Surrogate-model predictions for real and hypothetical materials

crystal	space group	method	result
Sr3WO6	Fm-3m	ML-r2SCAN meta-GGA	estimated band-gap energy 3.31 eV
BiMnAsO6	P42nm, tetragonal	ML-r2SCAN+U	rigidity modulus 74 GPa